Estimated by a model fitted to DFT

When the S_C–F_C center in carbon (space group Fd-3m, cubic) is calculated with surrogate HSE06 hybrid DFT (remark: shallow levels aren't counted), the transition level below conduction band (0/-1) is 1.84 eV.